# Estimates from a network trained on simulations for known or invented materials (not simulated directly)

AsSbS [Pca2₁, No. 29], (010) face | ML-r2SCAN+rVV10 | ionization potential 5.3 eV
NaKMoO₄ [C2/m, No. 12], (31-2) face | ML-r2SCAN meta-GGA | ionization potential 6.9 eV
Cs₂MnSn [Cmcm, No. 63], (100) face | ML-r2SCAN meta-GGA | ionization potential 1.4 eV
NaMgRhF₆ [P-31c, No. 163], (0001) face | ML-r2SCAN meta-GGA | ionization potential 5.7 eV
KAlSiO₄ [P4₁22, No. 91], (110) face | ML-r2SCAN meta-GGA | ionization potential 4.9 eV
ScHfVSnO8 [C2/c], (12-1) surface | ML-r2SCAN meta-GGA | ionization potential 7.4 eV
ordered MgTe₀.₂Se₀.₈ [Pccn, No. 56], (032) face | ML-r2SCAN meta-GGA | ionization potential 5.3 eV
ordered Ba₀.₅Sr₀.₅Cd₄Se₅ [I4₁/a, No. 88], (112) face | ML-r2SCAN+rVV10 | ionization potential 5.5 eV
RhSeBr [R3m, No. 160], (11-20) face | ML-r2SCAN meta-GGA | ionization potential 5.6 eV
LiTl₂AlF₆ [Fm-3m, No. 225], (111) face | ML-r2SCAN meta-GGA | ionization potential 6.3 eV
ordered Ca₂Mg₀.₅Hg₀.₅As₂ [P2₁, No. 4], (100) face | ML-r2SCAN+rVV10 | ionization potential 3.7 eV
Ba₂Zr₅N₈ [Cm, No. 8], (001) face | ML-r2SCAN meta-GGA | ionization potential 1.8 eV
magnesium gallate (MgGa₂O₄) [Imma, No. 74], (001) face | ML-r2SCAN meta-GGA | ionization potential 8.2 eV
ZnInAsTe [I212121], (110) surface | ML-r2SCAN+rVV10 | ionization potential 5.3 eV
SrTiGeO₅ [C2/c, No. 15], (100) face | ML-r2SCAN+U | ionization potential 6.7 eV
calcium oxide (CaO) [Pa-3, No. 205], (110) face | ML-r2SCAN meta-GGA | ionization potential 3.9 eV